Approximate values from a learned model for real and hypothetical materials.

Calculations on Al3Sc (111) on BaF2 (111) with ML-r2SCAN+rVV10 (remark: this method failed a lab check) yield a work of separation (WoS) of 0.55 J/m2.

Calculations on GeInCa2 (space group Cmcm) with ML-DFT (r2SCAN) yield a B0 of 41.3 GPa.

Calculations on a single V ↔ Nd site swap in strontium neodymium vanadium oxide Sr2NdV5O13 (space group Pnma) (charge: 0) with ML-r2SCAN+U yield a defect formation energy E_form of a closely spaced antisite pair of 3.02 eV.

Calculations on intermetallic Nb6AlMo12W (space group P4/m) with ML-DFT (r2SCAN) yield an E_f of -0.10 eV per atom.

Calculations on the barium manganese molybdenum bromide BaMnMo3Br13 (space group P3c1) with ML-r2SCAN+U+rVV10 yield a mh* of 7.8 m_0.

Calculations on BaSnO3/BaxSr1−xTiO3 (x = 0.5), strained to BaTiO3 (001) with an ML model of a dielectric-dependent hybrid + spin-orbit coupling (remark: this method failed a lab check) yield a band offset VBM(BaSnO3) − VBM(Ba0.5Sr0.5TiO3) of -0.90 eV.

Calculations on the silver tantalum sulfide Ag3TaS4 (space group P-43m) with ML-r2SCAN and r2SCAN+rVV10 yield an electronic dielectric constant of 4.56.

Calculations on the (101) surface of gold mercury arsenide AuHgAs (space group Imma) with ML-RPBE yield an energy of hydrogen adsorption with the revised Perdew–Burke–Ernzerhof (RPBE) functional of 0.31 eV.

With ML-r2SCAN+rVV10, we obtain for bilayer TaTe2Cl2 (remark: this method failed a lab check) an interlayer separation energy of 0.250 J/m2.

With ML-DFT (r2SCAN), we obtain for the strontium thorium nitride SrTh3N4 (space group Pm-3m) an ωp of 4.75 eV.

With ML-r2SCAN+rVV10 with HSE06 band edges, we obtain for the C2/m Nb2Se (001)/Fm-3m SrS (100) contact (remark: this method failed a lab check) a φBn of 1.14 eV.

Calculations on Au5CoIn5Ti12Hf (space group R-3m) with ML-DFT (r2SCAN) yield a B0 of 125 GPa.